scandium tantalum carbide (ScTa<sub>13</sub>C<sub>10</sub>) (R32), (10-11) facet / ML-r2SCAN+rVV10 / vacuum work function: 3.75 eV
Ca<sub>2</sub>ZnCoPd<sub>7</sub> intermetallic (I4/mmm) / ML-r2SCAN / estimated band gap: 0.00 eV
barium palladium chromium fluoride (Ba<sub>7</sub>PdCr<sub>8</sub>F<sub>40</sub>) (P1) / ML-r2SCAN+U / compression modulus: 49.0 GPa
tetragonal V<sub>3</sub>B<sub>2</sub>(100)/orthorhombic K<sub>2</sub>SO<sub>4</sub>(001) interface / ML-r2SCAN+rVV10 with HSE06 band edges (remark: this method failed a lab check) / n-type Schottky barrier: 1.60 eV
sodium gold hydride (Na<sub>3</sub>AuH<sub>4</sub>) (P2<sub>1</sub>/c), at 300 K / ML-r2SCAN / lattice thermal conductivity without isotope scattering: 1.10 W/mK
lanthanum gallium nitride (La<sub>7</sub>Ga<sub>4</sub>N<sub>2</sub>) (P2/m) / ML-r2SCAN / rigidity modulus: 26.7 GPa
La<sub>2</sub>Ni<sub>3</sub>PdSn<sub>4</sub> intermetallic (P-4m2) / ML-r2SCAN / compression modulus: 102 GPa
ordered Mg<sub>0.5</sub>Cd<sub>0.5</sub>S (P-4m2), point defect S<sub>i</sub>, in the growth that favours it most / ML-r2SCAN with HSE06 band edges (remark: further charges may be stable) / defect formation energy with E<sub>F</sub> halfway between the VBM and CBM: 1.44 eV
potassium rubidium selenide (KRbSe) (Pnma) / ML-r2SCAN+rVV10 / m<sub>h</sub>*: 3.7 m_e
LiYBi<sub>12</sub>Pb<sub>2</sub>S<sub>22</sub> (R-3m), point defect Na<sub>i</sub> / an ML model of the study of a defect (r2SCAN, against HSE06's band edges) (remark: further charges may be stable) / energy of formation of the defect with the Fermi energy at the gap centre, in the growth limit that favours it: 0.11 eV
indium scandium phosphide (InSc<sub>3</sub>P<sub>4</sub>) (P-43m), pair of Sc_In and In_Sc antisite defects, charge: 0 / ML-r2SCAN / formation energy of a close antisite pair: 1.05 eV
amorphous Ta55Si45 oxynitride with 27% N / ML-r2SCAN (remark: a learned potential made the glass) / energy of formation: -2.32 eV per atom